Surrogate-model predictions

Crystal  Symmetry  Case  Theory  Remark  Result
4H-SiC  P63mc  B on Si's site next to I on Si's site  ML-predicted HSE06  shallow levels aren't counted  transition level above valence band (+1/0) 1.68 eV
2H-AlN  -  substitutional As on the N site directly beside the C-on-N substitution  ML-HSE06  shallow levels aren't counted  transition level for +2/+1 relative to the VBM 1.09 eV
c-silicon  -  substitutional Bi paired with a vanadium interstitial defect  estimated HSE06  shallow levels aren't counted  ε(+/0) − Ev 0.81 eV
In0.5Ga0.5As, with In and Ga in alternate (001) planes (the real alloy is mostly random)  -  Ga interstitial beside substitutional Zr on the Ga sublattice  ML-predicted HSE06  shallow levels aren't counted  energy of the +2/0 transition above the valence band top 0.52 eV
bixbyite In2O3  -  Cu on In's site next to Ge on In's site  estimated HSE06  shallow levels aren't counted  (+1/0) level measured from the valence band maximum 0.99 eV
HfZrO4  Pc  tungsten at a hafnium site beside a Ta_Hf substitution, an ordered alloy  ML-predicted HSE06  shallow levels aren't counted  ε(+1/0) above the valence band maximum 4.56 eV
zircon, ZrSiO4  -  Ba atom occupying a Zr site paired with a Ti atom occupying a Si site  ML-HSE06  shallow levels aren't counted  +2/+1 level, VBM-referenced 0.09 eV
α-quartz SiO2  P3221  nearest-neighbor pair of a V_Si vacancy and a B atom occupying a Si site  surrogate HSE06  shallow levels aren't counted  -2/-3 charge-state transition energy above the VBM 5.16 eV
α-Al2O3  -  Hf on Al's site next to Sb on Al's site  estimated HSE06  shallow levels aren't counted  transition level above valence band (-1/-2) 7.36 eV
monoclinic ZrO2  -  Sb at a Zr site beside Mg in place of one Zr atom  estimated HSE06  shallow levels aren't counted  E(+1/-1) − E_VBM 1.23 eV
wurtzite GaN  P63mc  nearest-neighbour pair of one Li atom in place of a host Ga atom and a single Mn interstitial  ML-estimated HSE06  shallow levels aren't counted  transition level above valence band (+1/0) 1.58 eV
C-type Y2O3  -  complex of P substituting for Y and substitutional Se on the O site at nearest-neighbour separation  estimated HSE06  shallow levels aren't counted  0/-2 thermodynamic level (from VBM) 4.64 eV